Surrogate-model predictions

Within ML-r2SCAN+rVV10, the CuAl₂ (101) (I4/mcm)/WC (101̄1) (P6̄m2) interface is found to have a W_sep of 3.52 J/m^2.
Within ML-r2SCAN+rVV10, the Ti₂Se (100) (Pnnm)/Ag (111) (Fm3̄m) interface is found to have a W_sep of 2.16 J/m^2.
the Lu (0001) (P6₃/mmc)/Cu₂CdSnTe₄ (101) (I4̄2m) interface was studied in ML-r2SCAN+rVV10 (remark: this method failed a lab check: work of separation), where its W_sep equals 2.57 J/m^2.
Within ML-r2SCAN+rVV10, the interface between Cd (0001) and NbC (001) (remark: this method has passed no lab check, and failed one on pairs that react) is found to have a W_sep of 1.1 J/m^2.